- BaZnSnMoO6 (R3m): ML-r²SCAN r2SCAN electronic dielectric constant 5.34
- Rb2KNpO5 (Immm): ML-HSE06 electronic contribution to the dielectric constant 3.10
- RbSe3 (C2): ML-HSE06 electronic contribution to the dielectric constant 6.05
- Y2GeO5 (C2/c): ML-HSE06 electronic contribution to the dielectric constant 3.24